# ML estimates for real and hypothetical materials (not simulated directly)

Task: estimate the ML-hybrid DFT (HSE06) result for amorphous Au58La31Si11 oxide (remark: a learned potential made the glass).
Answer: estimated E$_{g}$ including tail states 3.65 eV

Task: estimate the ML-r2SCAN+rVV10 result for Mn2IrTe6 (space group P-31m).
Answer: bulk modulus K 37.9 GPa

Q: What does an ML model of the study of adsorption in HSE06+D4 (starting from r2SCAN's structures) give for an In$_{6}$YLa$_{5}$(0 1 1) slab (space group Immm, no. 71)?
A: The E$_{ads}$ of CH$_{3}$ (HSE06+D4) is 0.11 eV.

Q: What does ML-DFT (r2SCAN) give for Sc$_{5}$Sb (space group Cmmm, no. 65)?
A: The enthalpy of formation is -0.35 eV atom⁻¹.

Task: estimate the ML-DFT (r2SCAN) result for an IrPt$_{2}$(0001) slab (space group P$\bar{3}$m1, no. 164).
Answer: work function Φ 5.52 eV

Q: What does ML-r2SCAN+U give for Ca$_{7}$CdGeRu$_{7}$O$_{24}$ (space group P2$_{1}$/c, no. 14) (remark: without LO-TO splitting)?
A: The highest Γ-point phonon frequency is 703 cm-1.

Q: What does ML-DFT (r2SCAN) give for the Sn–Zr antisite pair in SnZrHf$_{6}$O$_{16}$ (space group P$\bar{4}$2m, no. 111) (charge: 0)?
A: The total energy change on exchanging the positions of two nearby atoms is 0.27 eV.

Task: estimate the ML-DFT (r2SCAN) result for amorphous Bi52Ta30Ni18 oxide (remark: a learned potential made the glass).
Answer: zero-frequency dielectric constant 24.8

Q: What does ML-hybrid DFT (HSE06) give for Ti$_{2}$CaSrO$_{6}$ (space group Pmc2$_{1}$, no. 26)?
A: The estimated VBM–CBM gap is 3.93 eV.

Task: estimate the ML-DFT (r2SCAN) result for glassy 44.9Al$_{2}$O$_{3}$-44.9MgO-10.1SiO$_{2}$ (mol%) (remark: a learned potential made the glass).
Answer: formation energy per atom -3.03 eV atom⁻¹

Task: estimate the ML-r2SCAN+rVV10 result for a neutral sulfur vacancy defect (VS) in BiY$_{4}$S$_{3}$ (space group I4/mmm, no. 139) (in the sulfur-rich limit).
Answer: formation enthalpy 4.62 eV

Q: What does ML-r2SCAN+rVV10 give for glassy Si$_{54}$Ti$_{22}$H$_{24}$ (ρ = 2.495 g/cm³) (remark: a learned potential made the glass)?
A: The formation energy per atom is 0.01 eV atom⁻¹.

Q: What does ML-DFT (r2SCAN) give for TaHfYO$_{6}$ (space group P$\bar{1}$, no. 2) (temperature: 300)?
A: The lattice contribution to the thermal conductivity at room temperature (directional average, single isotope per element, r2SCAN + BTE) is 6.5 W/mK.

Task: estimate the ML-r2SCAN+rVV10 result for bilayer Hf2PSe2 (remark: this method failed a lab check).
Answer: work of separation 0.340 J m-2

Task: estimate the ML-r2SCAN+rVV10 result for a neutral sulfur vacancy defect (VS) in NiSeS (space group P2$_{1}$3, no. 198) (in the sulfur-rich limit).
Answer: formation enthalpy 1.88 eV

Task: estimate the ML-r2SCAN with HSE06's shift result for glassy 70B$_{2}$O$_{3}$-19Al$_{2}$O$_{3}$-11Na$_{2}$O (mol%) (remark: a learned potential made the glass; this method failed a lab check).
Answer: estimated Tauc optical gap 7.34 eV

Q: What does ML-hybrid DFT (HSE06) give for P vacancy in HgBi4P4Se (space group Pmmn) (remark: further charges may be stable)?
A: The trap level E$_{t}$ − E$_{v}$ (+/0) is 0.51 eV.

Task: estimate the ML model of a dielectric-dependent hybrid + spin-orbit coupling result for SrSnO3/La0.5Y0.5Sc0.75In0.25O3 on K0.5Na0.5TaO3(001) (remark: this method failed a lab check).
Answer: conduction band offset ΔE$_{c}$ (positive if lower in SrSnO$_{3}$) 2.71 eV

Q: What does ML-r2SCAN+rVV10 give for amorphous Hf48Mg27Zr25 oxide (remark: a learned potential made the glass)?
A: The E is 142 GPa.

Q: What does ML-HSE06 + spin-orbit coupling give for a GaAsP (37.5% P)/AlP heterostructure on a (001) Al$_{0.5}$Ga$_{0.5}$As substrate (remark: this method failed a lab check)?
A: The conduction band offset ΔE$_{c}$ (positive if lower in GaAs$_{0.625}$P$_{0.375}$) is -0.52 eV.

Task: estimate the ML-DFT (r2SCAN) result for a neutral sulfur vacancy defect (VS) in TiCaS$_{3}$ (space group Pnma, no. 62) (in the sulfur-rich limit).
Answer: formation enthalpy 1.69 eV

Q: What does ML-DFT (r2SCAN) give for a neutral zirconium vacancy defect (VZr) in Ni$_{3}$ZrC (space group Pm$\bar{3}$m, no. 221) (in the zirconium-rich limit)?
A: The formation enthalpy is 2.19 eV.

Q: What does ML-DFT (r2SCAN) give for Au2Pb on Si(001), with segregated Ga?
A: The interfacial energy is 0.39 J m-2.

Task: estimate the ML-r2SCAN+U result for Ni$_{3}$Zn$_{3}$O$_{8}$ (space group C2/m, no. 12).
Answer: average electron effective mass 1.19 m_0